1. monolayer GaSe on NiSi2(111): ML-r2SCAN+rVV10 unrelaxed work of separation W$_{sep}$ 0.32 J m⁻²
2. Ba$_2$Ca$_2$TaCo$_4$Sn$_4$Ru$_3$ (Cmmm): ML-r2SCAN plasma frequency ω$_p$ 2.12 eV
3. Mg$_4$Nb$_2$O$_9$ (C2/c): ML-r2SCAN electron effective mass m* 3.0 mₑ
4. Rb$_2$HgSiSe$_4$ (I$\bar{4}$2m), (110) surface plane: ML-r2SCAN ionisation energy 3.40 eV
5. MgBeGe$_2$As$_4$ (P$\bar{1}$): ML-r2SCAN predicted band gap 0.65 eV
6. a-(SrO)$_{0.707}$(SiO$_2$)$_{0.188}$(Ta$_2$O$_5$)$_{0.088}$(Sc$_2$O$_3$)$_{0.017}$: an ML model of a learned potential mass density 4.79 g cm⁻³
7. In$_3$SiF$_7$ (Cm), (110) surface plane: ML-r2SCAN ionisation energy 5.57 eV
8. Li2Te12Mo6P15 (P-6m2): ML-r2SCAN shear modulus G 21.4 GPa